Rough figures, taken from calculations and perturbed at random

ZrSiO4 (space group I41/amd), nearest-neighbour pair of the H_i defect and P on the Si sublattice; approximate HSE06; reaction energy gain for P_Si(+1) + H_i(-1) → P_Si–H_i(0): 0.06 eV
α-Al2O3, C on O's site next to Y on Al's site; approximate HSE06 (remark: C_O–Y_Al(+6) may not be converged; the host may rearrange around C_O–Y_Al(+6); C_O(+6) may not be converged); binding energy for E_F pinned at the valence band's top: 0.15 eV
B4 ZnO, Ag in place of one Zn atom next to a missing Zn atom; approximate HSE06; binding energy (positive if they attract) (Ag_Zn(0) + v_Zn(0) → Ag_Zn–v_Zn(0)): 0.81 eV
ZnTe (space group F-43m), N at a Te site paired with a vacant Te site; approximate HSE06 (remark: N_Te–v_Te can rearrange into a lower defect; v_Te can rearrange into a lower defect); energy released by the reaction N_Te(-1) + v_Te(+2) → N_Te–v_Te(+1): 0.72 eV
monoclinic HfO2 (space group P21/c), single S atom replacing O and a single Zr atom replacing Hf on neighbouring sites; approximate HSE06; energy lowering upon pairing, S_O(+4) + Zr_Hf(0) → S_O–Zr_Hf(+4): -0.15 eV
alpha-GaN, B on Ga's site next to S on N's site; approximate HSE06; binding energy (positive if they attract) (between neutral defects): 1.15 eV
monoclinic ZrO2, F_O-Ga_Zr pair; approximate HSE06; binding energy (positive if they attract) (F_O(+1) + Ga_Zr(0) → F_O–Ga_Zr(+1)): 0.17 eV
beta-Si3N4 (space group P63/m), nearest-neighbor pair of Mg at a Si site and substitutional B on the Si sublattice; approximate HSE06; neutral binding energy: 1.13 eV
quartz-type GeO2, F_O-V_Ge pair; approximate HSE06 (remark: a lower state of F_O–v_Ge(+2) may be missing; F_O–v_Ge can rearrange into a lower defect; v_Ge can rearrange into a lower defect); stabilization energy of the pair in F_O(+1) + v_Ge(0) + h⁺ → F_O–v_Ge(+2): 4.24 eV
2H-AlN, nearest-neighbor pair of Ga replacing an Al atom and substitutional C on the N sublattice; approximate HSE06; neutral complex dissociation energy: 0.1 eV
diamond cubic Si, first-neighbour pair formed by the Te-on-Si substitution and an extra O atom between lattice sites; approximate HSE06; neutral binding energy: 0.12 eV
SiGe, ordered as zinc blende (the real alloy is random), Sb on the Si sublattice with the Sb_Si substitutional defect as its nearest neighbour; approximate HSE06; binding energy (positive if they attract) (Fermi level at the conduction band's bottom): -0.34 eV